Surrogate-model predictions for possibly hypothetical materials (not simulated directly):

Calculations on rhombohedral ordered Sr₂Mo₀.₅W₀.₅O₅ (space group R3̄m, rhombohedral) with ML-r2SCAN+U yield a formation energy from the elements of -2.84 eV atom⁻¹.
Calculations on carbon-site gallium (Ga_C) in antifluorite Be₂C with ML-r2SCAN with HSE06 band edges (remark: further charges may be stable) yield an acceptor ionization energy (0/1-) of 1.23 eV.
With ML-r2SCAN on a learned potential's paths, we obtain for oxygen interstitial migration in orthorhombic Sr₃Ir₂O₇ (space group Ccce, orthorhombic) (path: the easiest) an activation barrier for hopping of 1.24 eV.
Calculations on β-In0.25Ga1.75O3/β-Al1.25In0.25Ga0.5O3 on β-Ga2O3(010) with an ML model of a dielectric-dependent hybrid+SOC (remark: this method failed a lab check) yield a valence band lineup (β-In₀.₂₅Ga₁.₇₅O₃ measured from β-Al₁.₂₅In₀.₂₅Ga₀.₅O₃) of 0.10 eV.
Calculations on glassy Ga₁₄Ge₅₁Sb₉S₂₆ with an ML model of a learned potential yield a ρ of 4.47 g/cm^3.
Calculations on SnGe4O10 (space group Pbcn) with ML-hybrid DFT (HSE06) yield a predicted electronic band gap of 3.55 eV.
With ML-HSE06+SOC, we obtain for the junction between In₀.₆₂₅Al₀.₀₆₂₅Ga₀.₃₁₂₅As and In₀.₁₈₇₅Al₀.₅₆₂₅Ga₀.₂₅Sb on a (001) InP substrate (remark: this method failed a lab check) a valence band lineup (In₀.₆₂₅Al₀.₀₆₂₅Ga₀.₃₁₂₅As measured from In₀.₁₈₇₅Al₀.₅₆₂₅Ga₀.₂₅Sb) of -0.71 eV.
Calculations on P6₃/mmc Ti₃Al(0001)/Pnma CuSbS₂(001) with ML-r2SCAN+rVV10 with HSE06 band edges (remark: this method failed a lab check) yield a ΦBn of 0.65 eV.
With ML-DFT (r2SCAN), we obtain for amorphous SiO2/HfO2 with an oxide layer of 75% Na and 25% In (remark: a learned potential made the glass; this method failed a lab check; the HfO2 is largely crystalline) a threshold voltage shift of -1.331 V.
With ML-r2SCAN+rVV10 with HSE06 band edges, we obtain for single-layer ZrNCl in contact with ZrSiTe (remark: this method failed a lab check) a ΦBn of 0.34 eV.
With ML-hybrid DFT (HSE06), we obtain for triclinic Na₃Ag₂Br₂Cl₃F₅ (space group P1̄, triclinic) a predicted electronic band gap of 0.74 eV.
Calculations on monolayer PdSe2 on Ir(110) with ML-r2SCAN+rVV10 with HSE06 band edges (remark: this method failed a lab check) yield a ΦBn of 1.04 eV.
Calculations on amorphous Hf47S27Ba26 oxynitride with 50% N with ML-r2SCAN with HSE06's shift (remark: a learned potential made the glass; this method failed a lab check) yield a predicted optical gap E_opt from Tauc extrapolation of 3.32 eV.
With ML-DFT (r2SCAN), we obtain for ZnRhF7 (space group Imma) a shear modulus of 13.2 GPa.
Calculations on amorphous Co61La27Ti12 oxide with ML-r2SCAN+rVV10 (remark: a learned potential made the glass) yield an E-modulus of 91 GPa.
Calculations on monolayer SnSe2 on Fe(100) with ML-r2SCAN+rVV10 yield an energy per unit area to separate the interface into unrelaxed slabs of 5.09 J/m2.
Calculations on orthorhombic Ru₂Si₃ (space group Pbcn, orthorhombic) with ML-hybrid DFT (HSE06) yield a predicted electronic band gap of 1.12 eV.
Calculations on the monoclinic AlCo₃Sb₂ (201) surface (space group C2/m, monoclinic) with ML-DFT (r2SCAN) yield an E_vac − EF of 4.53 eV.
With ML-DFT (r2SCAN), we obtain for the (100) surface of PdCrSe3 (space group P2/m) a DFT-r2SCAN OH adsorption energy of 0.76 eV.
Calculations on orthorhombic CuTiS₃ (space group Pnma, orthorhombic) with ML-DFT (r2SCAN) yield a predicted electronic band gap of 0.00 eV.
Calculations on migration of the magnesium vacancy in rhombohedral MgMn₃O₇ (space group R3̄, rhombohedral) (ion charge: 1, path: the easiest) with ML-r2SCAN on a learned potential's paths yield an activation barrier for hopping of 1.44 eV.
With ML-HSE06+SOC, we obtain for the junction between In₀.₄₃₇₅Ga₀.₅₆₂₅As₀.₀₆₂₅P₀.₉₃₇₅ and AlₓGa₁₋ₓP (x = 0.125) on a (110) AlP substrate (remark: this method failed a lab check) a valence band lineup (In₀.₄₃₇₅Ga₀.₅₆₂₅As₀.₀₆₂₅P₀.₉₃₇₅ measured from Al₀.₁₂₅Ga₀.₈₇₅P) of 0.37 eV.
Calculations on amorphous La33Te39S28 with ML-r2SCAN+rVV10 (remark: a learned potential made the glass) yield a ρ of 5.64 g/cm^3.
Calculations on the junction between SrSnₓTi₁₋ₓO₃ (x = 0.25) and NaTaₓNb₁₋ₓO₃ (x = 0.25) on a (001) K₀.₅Ag₀.₅TaO₃ substrate with an ML model of a dielectric-dependent hybrid+SOC (remark: this method failed a lab check) yield a valence band lineup (SrSn₀.₂₅Ti₀.₇₅O₃ measured from NaTa₀.₂₅Nb₀.₇₅O₃) of -0.01 eV.
With ML-DFT (r2SCAN), we obtain for monoclinic LiAgF₄ (space group C2/c, monoclinic) a formation energy from the elements of -1.88 eV atom⁻¹.
With ML-r2SCAN+rVV10 with HSE06 band edges, we obtain for monolayer ZrS2 on Nb(100) (remark: this method failed a lab check) a ΦBn of 0.65 eV.
With ML-r2SCAN+rVV10, we obtain for Pm-3m CoGa(110) on Cc BiScO3(010) (remark: this method failed a lab check) a separation work of 1.21 J/m2.
Calculations on crystalline W₃Sc in contact with HfO₂, with 4.5 interfacial O atoms per nm² with ML-DFT (r2SCAN) (remark: a learned potential made the glass; this method failed a lab check) yield a gate electrode EWF of 3.82 eV.
With ML-r2SCAN+rVV10 with HSE06 band edges, we obtain for single-layer WS₂ in contact with Ta₂Se (remark: this method failed a lab check) a ΦBn of 0.25 eV.
Calculations on glassy 25.4La₂O₃·23.8Y₂O₃·36.1HfO₂·14.8Ga₂O₃ with ML-r2SCAN with HSE06's shift (remark: a learned potential made the glass; this method failed a lab check) yield a predicted optical gap E_opt from Tauc extrapolation of 5.24 eV.
Calculations on I4/mmm Na₂HgO₂(110) covered by Fm3̄m GeTe(110) with ML-r2SCAN+rVV10 (remark: this method failed a lab check) yield a separation work of 0.53 J/m2.
With ML-r2SCAN+rVV10, we obtain for triclinic Na₄Y₄As₃P₈S₂₁ (space group P1, triclinic) (at 300 K) a lattice thermal conductivity κl in the absence of isotopic disorder of 0.58 W/m·K.